Estimated by a model fitted to DFT

With ML-HSE06 hybrid DFT, we obtain for N diffusing interstitially in wurtzite ZnO (charge state -1) a migration barrier of 1.76 eV. With surrogate HSE06 hybrid DFT, we obtain for vacancy-mediated Ag diffusion on the Al sublattice in corundum Al2O3 (charge state -5) a migration barrier of 2.34 eV.